Approximate values from a learned model for materials that may not exist.

When a Ra(110)/Ca2Si(100) stack is calculated with ML-r2SCAN+rVV10 with HSE06 band edges (remark: this method failed a lab check), the Schottky barrier Φn is 0.17 eV.
We ran ML-r²SCAN on W in contact with Ge(111) and found that its interfacial energy γ is 1.81 J m⁻².
We ran ML-r2SCAN+rVV10 on MoNCl3 in bilayer form (remark: this method failed a lab check) and found that its work of separation is 0.161 J m⁻².
We ran ML-r2SCAN+U on the (2-1-16) surface plane of iron molybdenum oxide Fe3MoO6 (space group R-3) (from the bulk band edges) and found that its IP is 5.32 eV.
When the (011) surface of BiGaO3 (space group Pnma) is calculated with ML-r²SCAN, the IP is 5.67 eV.
We ran ML-r2SCAN+rVV10 on K5OICl2 (space group Immm) and found that its predicted band-gap energy is 1.54 eV.
We ran ML-r2SCAN+rVV10 with HSE06 band edges on a TiS2 contact to 1L-ZrSe3 (remark: this method failed a lab check) and found that its Schottky barrier Φn is 1.04 eV.
We ran ML-r2SCAN+rVV10 with HSE06 band edges on a RuB2(110)/ZnCN2(110) stack (remark: this method failed a lab check) and found that its Schottky barrier Φn is 2.67 eV.
We ran ML-r²SCAN on Y4O4Se3 (space group Amm2) and found that its high-frequency dielectric constant ε∞ (r2SCAN) is 7.88.
When amorphous Ge38Sb24Te38 is calculated with ML-r2SCAN with HSE06's shift (remark: a learned potential made the glass; this method failed a lab check), the predicted Tauc-plot optical bandgap is 0.33 eV.
We ran ML-r²SCAN on the actinium rhodium hydride AcRhH6 (space group R-3m) and found that its effective mass of holes is 0.71 m0.
We ran ML-r²SCAN on Be8Se3S9O32 (space group P-1) and found that its static dielectric constant is 5.23.
We ran ML-r²SCAN on the (30-31) surface plane of titanium tungsten platinum carbide Ti2W2PtC3 (space group P63/mmc) and found that its surface energy is 2.42 J m⁻².
We ran ML-HSE06 on a learned potential's paths on Ge migration by the interstitial mechanism in SiGeAs4 (space group P21/c) (path: the easiest) and found that its barrier height for migration is 0.51 eV.
When amorphous Sn17Ge8In4Te71 is calculated with ML-r2SCAN+rVV10 (remark: a learned potential made the glass), the dens. is 5.83 g cm⁻³.
We ran ML-HSE on the strontium nickel oxide Sr4Ni2O7 (space group Cmce) and found that its clamped-ion dielectric permittivity ε(∞) is 4.83.
We ran ML-r²SCAN on the rhodium titanium ruthenium selenide RhTiRuSe4 (space group Cm) and found that its shear modulus is 48.5 GPa.
We ran ML-HSE06 + SOC on the Ge/In0.0625Al0.9375P0.5625Sb0.4375 heterojunction, coherently strained to (001)-oriented GaAs0.9375P0.0625 (remark: this method failed a lab check) and found that its valence band offset of Ge with respect to In0.0625Al0.9375P0.5625Sb0.4375 is 0.62 eV.
When oxygen interstitial migration in NiSbO(PO4) (space group P-1) (ion charge: 2, path: the easiest) is calculated with ML-HSE06 on a learned potential's paths, the barrier height for migration is 0.73 eV.
We ran ML-r²SCAN on the barium strontium gallium oxide Ba2SrGa2O6 (space group I4/mmm) and found that its conduction-band effective mass is 0.39 m0.
When Li6SnZnGa4F24 (space group R-3) is calculated with ML-r2SCAN+rVV10, the shear modulus is 37.9 GPa.
We ran ML-r²SCAN on Ga3Re on amorphous HfO2 (remark: a learned potential made the glass) and found that its ideal work of separation with unrelaxed surfaces is 0.93 J m⁻².
We ran ML-r2SCAN+rVV10 on amorphous Si86Ca14 oxynitride with 18% N (remark: a learned potential made the glass) and found that its energy of formation is -2.63 eV/atom.
We ran ML-HSE06 on a learned potential's paths on hafnium interstitial migration in strontium palladium hafnium oxide Sr2PdHfO6 (space group Fm-3m) (ion charge: 4, path: the easiest) and found that its barrier height for migration is 2.07 eV.